Estimates, from a fitted model

For each compound: ML-estimated band gap energy [eV]; ML-estimated incompressibility [GPa]; ML-estimated hardness [GPa]; ML-estimated ΔH_f [eV atom⁻¹]; ML-estimated volume per atom [Å³]
LiMg2AlSe4 4.00, 46, 1.87, -1.38, 24
Mn0.9Ge0.1S 2.39, 64, 2.35, -0.93, 18.8
Ge3.8Ir0.2O9Pb 3.68, 90, 6.7, -1.78, 13.0
S2BiBrPb 1.45, 36, 0.67, -0.59, 27
B2Te3 (P21/c) 1.50, 20, 2.64, 0.08, 26
FeCu2PbSe4 0.71, 54, 1.56, -0.32, 24
BeCdSn2P4 (#82) 1.58, 73, 6.1, -0.22, 22
Rb2NaBiCl6 3.19, 19, 0.70, -1.73, 31